Machine-learning estimates, not calculations

ML-predicted r2SCAN+rVV10 run on orthorhombic Ti2Se(100) deposited on cubic V3Ge(110) finished: interfacial work of separation = 4.07 J m⁻²
ML-predicted r2SCAN+rVV10 run on rhombohedral LaCuO2(11-20) deposited on tetragonal BaHCl(001) finished: interfacial work of separation = 0.35 J m⁻²
ML-predicted r2SCAN+rVV10 run on hexagonal Ti2AlN(0001) deposited on hexagonal SrAgP(0001) (remark: this method failed a lab check: work of separation) finished: interfacial work of separation = 2.93 J m⁻²
ML-predicted r2SCAN+rVV10 run on P4/nmm PrSF(001) on Fm-3m Li2Te(111) finished: interfacial work of separation = 0.48 J m⁻²